Estimates for ideal, clean interfaces

We ran surrogate r2SCAN+rVV10 on C2/c Ta6S (100) with a P42/mnm MoO2 (100) overlayer and found that its work of separation is 2.53 J/m².
We ran surrogate r2SCAN+rVV10 on Fddd TiSi2 (111) with a P4/mmm FeNi (001) overlayer and found that its work of separation is 3.29 J/m².
We ran surrogate r2SCAN+rVV10 on R-3m Ba3P2O8 (0001) with a Pm-3m LaCd (100) overlayer (remark: this method failed a lab check: work of separation) and found that its work of separation is 0.54 J/m².
We ran surrogate r2SCAN+rVV10 on Pm-3m HfRu (110) with a P4/nmm ZrSiS (001) overlayer and found that its work of separation is 2.01 J/m².
We ran surrogate r2SCAN+rVV10 on Fm-3m AgCl (100) with a P63mc MgTe (11-20) overlayer and found that its work of separation is 0.58 J/m².
We ran surrogate r2SCAN+rVV10 on P63/m Si3N4 (10-10) with a Fm-3m Rh2P (100) overlayer (remark: this method failed a lab check: work of separation) and found that its work of separation is 3.31 J/m².
We ran surrogate r2SCAN+rVV10 on Aem2 Bi2TeO5 (100) with an I4/mmm Ca2ZnN2 (001) overlayer and found that its work of separation is 0.69 J/m².
We ran surrogate r2SCAN+rVV10 on P4/nmm HfSiS (001) with a P63/mmc Lu (0001) overlayer and found that its work of separation is 2.09 J/m².